Neural-network predictions:

Calculations on Zr on Y's site in Ba3Y2O6 (I4/mmm) with ML-r2SCAN with HSE06 band edges (remark: further charges may be stable) yield a (+/0) CTL below the CBM of 0.3 eV.
With ML-HSE06, we obtain for a N-on-O substitution in strontium niobium oxide Sr4Nb2O9 (P63/m, No. 176) (remark: further charges may be stable) a (+/0) CTL below the CBM of 3.6 eV.
Calculations on a Cr-on-Be substitution in Sn2Be2As3P (C2, No. 5) with ML-r2SCAN with HSE06 band edges (remark: further charges may be stable) yield a (+/0) CTL below the CBM of 1.0 eV.
Calculations on H in an interstitial position in indium aluminum nitride InAlN2 (I-42d, No. 122) with ML-HSE06 (remark: further charges may be stable) yield a (+/0) CTL below the CBM of 0.0 eV.